Estimates from a network trained on simulations for materials that may not exist (not calculations)

compound  symmetry  case  method  formation energy E_f [eV]
La2O2Se  P21/c  neutral O vacancy, O-rich  ML-r²SCAN  6.74
Ce3Si  Pm-3n, cubic  neutral Ce-site vacancy, in the cerium-rich limit  ML-r²SCAN  1.47